Machine-learning estimates, not calculations

At the surrogate r²SCAN+rVV10 level, rhombohedral LaCuO3(01-12)/L12 VIr3(100) shows a work of separation of 5.75 J/m².
At the surrogate r²SCAN+rVV10 level, P4/nmm TaMoN(001) on C2/m CuAl(001) shows a work of separation of 1.74 J/m².
At the surrogate r²SCAN+rVV10 level, monoclinic Nb2O5(001)/monoclinic MgV2O6(10-1) shows a work of separation of 0.7 J/m².
At the surrogate r²SCAN+rVV10 level, I-42d CuInSe2(101) on P-3m1 Ac2O3(0001) shows a work of separation of 0.99 J/m².